Predictions of a model fitted to DFT for materials that may not exist (not first-principles results):

crystal & functional & remark & result \\
\hline
amorphous 80.2SiO₂-19.8Y₂O₃ (mol%) & ML-DFT-r2SCAN & a learned potential made the glass & predicted bandgap energy with band tails included 4.72 eV \\
amorphous 65Al₂O₃-18Y₂O₃-17Sc₂O₃ (mol%) & ML-DFT-HSE06 & a learned potential made the glass & predicted bandgap energy with band tails included 5.31 eV \\
amorphous S₃₀Ga₇Te₆₃ & ML-r2SCAN+D3 & a learned potential made the glass & predicted electronic gap not counting tail states 0.93 eV \\
amorphous 90.5Al₂O₃-9.5TiO₂ (mol%) & ML-DFT-r2SCAN & a learned potential made the glass & predicted bandgap energy with band tails included 3.28 eV \\
amorphous As92Ti8 oxide & ML-DFT-r2SCAN & a learned potential made the glass & predicted bandgap energy with band tails included 3.17 eV \\
amorphous Al₀.₇₂Si₀.₂₈O₁.₂₅₅N₀.₂₅₇ & ML-DFT-r2SCAN & a learned potential made the glass & predicted bandgap energy with band tails included 3.53 eV \\
amorphous Ge₃₅As₂₀Te₄₅ & ML-DFT-HSE06 & a learned potential made the glass & predicted electronic gap not counting tail states 1.30 eV \\
amorphous 52.2SiO₂-39.1TiO₂-8.7Sc₂O₃ (mol%) & ML-DFT-HSE06 & a learned potential made the glass & predicted bandgap energy with band tails included 4.49 eV \\
amorphous Al45Mg37Sb18 oxide & ML-DFT-r2SCAN & a learned potential made the glass & predicted bandgap energy with band tails included 3.32 eV \\
amorphous Sb85Al10La5 oxide & ML-DFT-r2SCAN & a learned potential made the glass & predicted bandgap energy with band tails included 2.47 eV \\
amorphous Ti35Al33Si32 oxynitride with 20% N & ML-DFT-HSE06 & a learned potential made the glass & predicted bandgap energy with band tails included 3.31 eV \\
amorphous As43Al41Y16 oxide & ML-DFT-HSE06 & a learned potential made the glass & predicted bandgap energy with band tails included 4.94 eV \\